Neural-network predictions (not simulated directly):

Crystal; Symmetry; Functional; Spacing of the two lowest conduction bands in the spin channel of the CBM [eV]
K6Sc2Cu11Se12O40; Cm; ML-r2SCAN+U; 0.0